Estimates, from a fitted model

# ML-estimated thermal conductivity [W/(m K)]; ML-estimated bulk modulus B [gigapascals]; ML-estimated average atomic volume [Å³]; ML-estimated Debye temperature θ_D [kelvin]; ML-estimated formation enthalpy [eV atom⁻¹]
Cd₀.₄Mn₀.₆Te: 1.63 36.8 31.0 170 -0.48
LaMg2Sb2 (P-3m1): 4.01 44.9 29.7 260 -0.84
Cu1 Ga2 S4: 3.14 60 19.81 310 -0.78
Zn₀.₉₆Ga₀.₀₄S: 11.2 77 19.81 340 -1.04
La2Au2Hg0.9Bi0.1: 7.2 69 25.9 150 -0.78
Mn8RuS8: 2.26 68 18.58 320 -0.92
NdSb₁.₁₅Te₀.₈₅ (P4/nmm, #129): 11.9 64 29.0 230 -1.28
Cl2 Mg1 O6: 2.50 21.3 14.12 310 -0.68